Surrogate-model predictions

| compound | system | functional | result |
|---|---|---|---|
| BAs | diffusing C interstitials with charge +2, zinc-blende | ML-r2SCAN | migration barrier 1.21 eV |
| Si2N2O | Cr(i) with charge 0, orthorhombic | ML-predicted r2SCAN | hopping barrier for long-range diffusion 0.51 eV |